Within ML-r2SCAN, Fe8Al2Si [C2/m] is found to have an unscreened intraband plasma energy of 5.18 eV.
V3Ir3O2 [Amm2] was studied in ML-r2SCAN, where its unscreened intraband plasma energy equals 3.31 eV.
CuTaSb4 [P2_1/c] was studied in ML-r2SCAN, where its unscreened intraband plasma energy equals 2.76 eV.
ScNb2Ga3 [Cmcm] was studied in ML-r2SCAN, where its unscreened intraband plasma energy equals 2.99 eV.
Within ML-r2SCAN, TiTaGeC [P-6m2] is found to have an unscreened intraband plasma energy of 4.85 eV.
La2Pd3Zn [Fmmm] was studied in ML-r2SCAN, where its unscreened intraband plasma energy equals 3.61 eV.
Within ML-r2SCAN, Sr2Rh5Pt5 [Pmmm] is found to have an unscreened intraband plasma energy of 4.66 eV.
Within ML-r2SCAN, Hf2Co2Al [Cmmm] is found to have an unscreened intraband plasma energy of 3.54 eV.
MoCr2MnAl2 [P4mm] was studied in ML-r2SCAN, where its unscreened intraband plasma energy equals 2.55 eV.
Within ML-r2SCAN, Hf2AlC [R3m] is found to have an unscreened intraband plasma energy of 4.16 eV.
Within ML-r2SCAN, Ba2SrY6B6N3 [Cm] is found to have an unscreened intraband plasma energy of 1.84 eV.
La3Mn10GeRu5 [C2/c] was studied in ML-r2SCAN, where its unscreened intraband plasma energy equals 1.71 eV.
La2PdGa6Ge [C2/m] was studied in ML-r2SCAN, where its unscreened intraband plasma energy equals 3.66 eV.
Within ML-r2SCAN, Ti5NiZn4 [P4/mmm] is found to have an unscreened intraband plasma energy of 3.09 eV.
Within ML-r2SCAN, Ta5Mn4Sn [P4/mmm] is found to have an unscreened intraband plasma energy of 3.01 eV.
HfIr5Ga2 [C2] was studied in ML-r2SCAN, where its unscreened intraband plasma energy equals 2.99 eV.